ML estimates for materials that may not exist (not simulated directly):

Compound	Space group	Case	Method	Remark	Result
AuGeNbO₅	P2₁	-	ML-r2SCAN shifted to the HSE06 gap	-	theoretical maximum power conversion efficiency of a 0.5 μm thick solar cell from direct absorption 5.7 %
Sn₂RhCu	I4̄m2	-	ML-DFT-r2SCAN	-	interband imaginary permittivity ε″ at 1.5 eV 24.6
Sn₈CrSr₇F₄₈	I4/mmm	-	ML-DFT-r2SCAN	-	r2SCAN-calculated gap in the absence of spin-orbit effects 1.27 eV
VMg3	I4/mmm	-	ML-DFT-r2SCAN	-	interband imaginary permittivity ε″ at 1 eV 32.2
calcium aluminum silicon nitride	P2₁	-	ML-r2SCAN shifted to the HSE06 gap	-	birefringence at 589 nm 0.039
Fm-3m NaI(100) on I-42d CuGaS2(110), fit 2	-	-	ML-r2SCAN+rVV10	-	dipole-induced potential shift at the interface -1.08 eV
Ni₄TiZr₂Sb₄	Pm	-	ML-DFT-r2SCAN	probably metallic, and in good metals electrons carry most of the heat	minimum lattice thermal conductivity κ_min 0.815 W/mK
Pu₂Ni₃S₂	R3̄m	-	ML-DFT-r2SCAN	-	intensity reflection coefficient at 633 nm 46.6 %
AlLiRb₂H₆	R3̄m	at 300 kelvin	ML-DFT-r2SCAN	-	phonon thermal diffusivity 2.43 mm²/s
Zn₅Ni₅La₂	Pmmm	-	ML-DFT-r2SCAN	-	DOS at EF with SOC 0.569 per eV per atom
Ca₂Cs₃Br₄Cl₃	Immm	-	ML-r2SCAN + SOC	-	k-linear spin-splitting coefficient of the valence band 0.0000 eV Å
Au₅PtInZnSc	P4̄m2	-	ML-DFT-r2SCAN	-	ħω_p (intraband, unscreened) 5.44 eV
YLiNa₂Sb₂	Ibam	-	ML-r2SCAN+rVV10	-	hole density-of-states effective mass 0.80 mₑ
FeIrMo	Imm2	-	ML-DFT-r2SCAN	-	formation energy E_f calculated with spin–orbit coupling (SOC) -0.11 eV per atom
AgSnNi₂C	P4/mmm	-	ML-DFT-r2SCAN	-	θD 342 K
Ni₂Cu₃	I4̄3m	-	ML-DFT-r2SCAN	-	net magnetization 0.120 T